Machine-learning estimates (not calculations)

[ML-r²SCAN] glassy In₂₁.₁Mg₁₁.₄Sn₈.₁O₅₉.₃ (remark: a learned potential made the glass): static relative permittivity ε_r = 15
[ML-r²SCAN] amorphous Hf67Al25Zr8 oxynitride with 46% N (remark: a learned potential made the glass): static relative permittivity ε_r = 21
[ML-r²SCAN] glassy (Ti₀.₇₂Hf₀.₁₉Ge₀.₀₉)O₂ (remark: a learned potential made the glass): static relative permittivity ε_r = 25
[ML-r²SCAN] glassy germanium-silicon-tellurium (46 at.% Ge, 26 at.% Si and 28 at.% Te) (remark: a learned potential made the glass): static relative permittivity ε_r = 20